hexagonal Ce2AlRe4SnO14 (P6/mmm); ML-r2SCAN+U (remark: without LO-TO splitting); ω_max(Γ) 826 cm-1
monoclinic Lu4Ta12O35Se (Cm); ML-r2SCAN (remark: without LO-TO splitting); ω_max(Γ) 938 cm-1
fcc Cu(100)/tetragonal NdOBr(001) Schottky contact; ML-r2SCAN+rVV10 with HSE06 band edges (remark: this method failed a lab check; 4f levels left out); Ec − EF at the interface 1.58 eV
Mg3Bi6S8O4 (C2); ML-r2SCAN+rVV10; formation energy -1.20 eV per atom